A fitted model's guesses for known or invented materials

[ML-HSE06] Ag2HgSiTe4 (space group I-4), P on Si's site (remark: further charges may be stable): transition level above valence band (0/-1) = 0.98 eV
[ML-r²SCAN+rVV10 with HSE06 band edges] Cu(111) on LaScO3(100) (orthorhombic perovskite structure): electron barrier = 2.44 eV